Provenance: each value below was estimated by a machine-learned model emulating the named method, and none was calculated or measured. Some random noise has been added.

Our estimated r2SCAN estimate of the relaxed work of adhesion for Ti5Si3(10-10) (Mn5Si3 structure) covered first with 13.9 B atoms per square nanometre and then with Ag(111) (remark: not checked against measurements) is about 1.6 J/m2.
Within estimated r2SCAN, the interfacial work of separation (both surfaces relaxed, impurity retained by the one that binds it more strongly) for TiN(001) deposited over B impurities at 8.2e14 cm⁻² on N-ended TaN(10-12) (tungsten carbide structure) (remark: not checked against measurements) comes to 0.88 J/m².
The table lists the estimated r2SCAN+rVV10 relaxed separation work (lower of the values for leaving the impurity on the film or on the substrate) for a layer of Rh(001) on a substrate of Ga2O3(100) (β-gallia structure) with 7.1 atoms of N per square nanometre sandwiched between them (remark: this method failed a lab check: a work of adhesion's change between two substrates) as 0.60 J/m².
We consider a layer of Os(0001) on a substrate of rutile-type GeO2(110) with 7.0e14 atoms/cm² of C sandwiched between them (remark: not checked against measurements), for which the estimated r2SCAN relaxed separation work is about 1.0 J/m².
Estimated r2SCAN | B-ended aluminium diboride-type NbB2(0001) coated with Cu(111), with C at a dose of 5.3e14 cm^-2 at the boundary (remark: not checked against measurements) | relaxed work of separation (cost per unit area of detaching the film, with the impurity on the more favourable face) | about 2.3 J/m2
Result for a film of Ag(111) on tetragonal zirconia-type ZrO2(001) with a sheet density of 5.4e14 N atoms per cm² at the interface (remark: not checked against measurements), estimated r2SCAN level, impurity-modified work of separation: 0.12 J/m².
With estimated r2SCAN, the interfacial work of separation for an overlayer of Pt(111) on Pt-ended delafossite-type PtCoO2(0001) with S at a coverage of 0.86 ML at the buried interface (remark: not checked against measurements) is 1.2 J/m2.
The relaxed film-substrate work of separation that estimated r2SCAN assigns to Co(0001) on La2SiO5(100) (X1 oxyorthosilicate structure) with 1/4 ML of C trapped beneath the film (remark: not checked against measurements) is about 1.20 J/m².
In estimated r2SCAN+rVV10, the work of separation (relaxed, with the impurity staying on whichever surface gives the lower energy) associated with an overlayer of Ni(001) on Pd-ended delafossite-type PdCoO2(0001) with 5.2e14 O atoms per square centimetre at the buried interface (remark: this method has passed no lab check, and failed one on pairs that react) is 3.49 J/m2.
In the estimated r2SCAN+rVV10 description of the interface between Cu(111) and La2SiO5(100) (X1 oxyorthosilicate structure) containing a sheet density of 6.7e14 S atoms per cm² (remark: this method failed a lab check: a work of adhesion's change between two substrates), the interfacial work of separation (both surfaces relaxed, impurity retained by the one that binds it more strongly) is about 0.86 J/m².
Estimated r2SCAN+rVV10 puts the relaxed adhesion energy (work per area to split the interface, minimized over which surface keeps the impurity) for Cu(001)/Ta3N5(110) (pseudobrookite structure) with C at 9.8 atoms per nm² between film and substrate (remark: this method failed its lab check) at 0.46 J/m2.
